Surrogate-model predictions

Sr3BiN (110)/FeP2 (010) stack / surrogate r2SCAN+rVV10 / separation work: 1 J m-2
SrTl (110)/TaAs2 (20-1) stack / surrogate r2SCAN+rVV10 / separation work: 1.8 J m-2
Ce (111) bonded to WO3 (001) (monoclinic tungsten trioxide structure) / surrogate r2SCAN+rVV10 (remark: this method failed a lab check: a work of adhesion's change between two substrates) / ideal work of separation (W_sep): 3.1 J m-2
CoSi2 (111)/BeSe (111)A stack / surrogate r2SCAN+rVV10 (remark: this method failed a lab check: work of separation) / separation work: 1.1 J m-2